Estimates for ideal, clean interfaces

Compound & Functional & W$_{sep}$ [J m-2] \\
\hline
hexagonal LiO(10$\bar{1}$2)/TiO$_2$(110) (P4$_2$/mnm) junction & ML-r²SCAN+rVV10 & 0.8 \\
Fd-3m TiW(110) [bcc (110)] on Pm-3n Nb3Au(110) & ML-r²SCAN+rVV10 & 4.7 \\
R-3m CaCN2(01-12) on R-3m LiCoO2(10-14) & ML-r²SCAN+rVV10 & 1.1 \\
cubic ZrB$_{12}$(111)/orthorhombic BaPd(010) junction & ML-r²SCAN+rVV10 & 2.1 \\